Estimates, from a fitted model

For each compound: ML-estimated static dielectric constant; ML-estimated bulk modulus [GPa]; ML-estimated atomic volume [Å³]; ML-estimated Debye temperature [K]
V0.276Ta0.644Sb0.92O4: 25.5 80 13.12 378
Cs2ScI5: 7.0 10.8 45.7 107
Ca4Gd2Zn2Si6O21: 10.4 120 12.36 497
LaSbO4 (lanthanum orthoantimonate): 15.2 111 14.29 384
Sr2Ru(SiO4)2 (P4bm): 9.0 90 13.65 431
PbZr0.89Hf0.11O3: 117 111 14.39 352
Cu7Sb10Br8O18: 13.5 33.3 18.67 213
BaTi2PbO6: 327 101 12.72 365